These calculated values have been blurred a little, so none is exact.

Our approximate HSE06 estimate of the binding energy (positive if they attract) (between neutral defects) for substitutional Si on the Al site neighboring a vacant O site in α-aluminum(III) oxide (R-3c) (remark: Si_Al–v_O can rearrange into a lower defect) is 1.75 eV.
For substitutional Mg on the Al site neighboring substitutional Si on the Al site in sapphire (aluminum(III) oxide), we find the approximate HSE06 binding energy (positive if they attract) (between neutral defects) to be 7.73 eV.
For the binding energy (positive if they attract) (between neutral defects) of Ge on La's site next to interstitial O in hexagonal La2O3 (P-3m1), approximate HSE06 yields 1.9 eV.
When substitutional O on the C site neighboring substitutional Sc on the Si site in 4H-carborundum is treated with approximate HSE06, the binding energy (positive if they attract) (between neutral defects) is 3.69 eV.
For reference, the approximate HSE06 binding energy (positive if they attract) (between neutral defects) for substitutional C on the N site neighboring substitutional C on the N site in beta-trisilicon tetranitride is about 1.77 eV.
Next is substitutional Te on the As site neighboring a vacant In site in CuAu-I ordered InGaAs2 (P-4m2, atomically ordered alloy) (remark: v_In can rearrange into a lower defect), where approximate HSE06 puts the binding energy (positive if they attract) (between neutral defects) at about 1.18 eV.
The approximate HSE06 data give the binding energy (positive if they attract) (between neutral defects) for substitutional Na on the Cd site neighboring substitutional P on the Te site in zinc-blende cadmium(II) telluride (F-43m) (remark: the host may rearrange around Na_Cd–P_Te(0); a lower state of Na_Cd–P_Te(0) may be missing) as 1.1 eV.
Approximate HSE06 puts the binding energy (positive if they attract) (between neutral defects) for a vacant Ga site neighboring a vacant P site in zinc-blende gallium monophosphide (F-43m) (remark: v_Ga can rearrange into a lower defect; v_P can rearrange into a lower defect) at 3.32 eV.
Our approximate HSE06 estimate of the binding energy (positive if they attract) (between neutral defects) for substitutional N on the O site neighboring substitutional Si on the Hf site in ferroelectric orthorhombic hafnium(IV) oxide is about 0.50 eV.
The short answer is that the approximate HSE06 binding energy (positive if they attract) (between neutral defects) for substitutional Ti on the Si site neighboring a vacant C site in 4H-carborundum is about 2.3 eV.
At the approximate HSE06 level, the binding energy (positive if they attract) (between neutral defects) for Ga on Zn's site next to a vacancy of Zn in wurtzite ZnO (P63mc) is 2.63 eV.
What does approximate HSE06 give for the binding energy (positive if they attract) (between neutral defects) of substitutional As on the Te site neighboring substitutional Ga on the Cd site in zinc-blende cadmium(II) telluride? 1.94 eV.
For substitutional Ag on the Cd site neighboring a vacant Cd site in cubic cadmium(II) telluride (remark: Ag_Cd–v_Cd can rearrange into a lower defect), approximate HSE06 gives the binding energy (positive if they attract) (between neutral defects) as 0.16 eV.
Next is substitutional Sn on the Hf site neighboring interstitial Cu in monoclinic hafnium(IV) oxide (P21/c), where approximate HSE06 puts the binding energy (positive if they attract) (between neutral defects) at 0.7 eV.
What does approximate HSE06 give for the binding energy (positive if they attract) (between neutral defects) of substitutional Ge on the Ga site neighboring substitutional Zn on the Ga site in monoclinic gallium sesquioxide? about 3.52 eV.
Here the binding energy (positive if they attract) (between neutral defects) for substitutional Al on the Ga site neighboring substitutional In on the Ga site in hexagonal gallium mononitride is given by approximate HSE06 as about 0.49 eV.
According to approximate HSE06, the binding energy (positive if they attract) (between neutral defects) for N on As's site next to Si on Ga's site in zinc-blende GaAs (F-43m) equals about 0.05 eV.
At the approximate HSE06 level, the binding energy (positive if they attract) (between neutral defects) for substitutional La on the Hf site neighboring substitutional N on the O site in monoclinic hafnium(IV) oxide (P21/c) (remark: La_Hf–N_O(0) has rearranged away from the named sites; the host may rearrange around La_Hf–N_O(0)) is 2.3 eV.
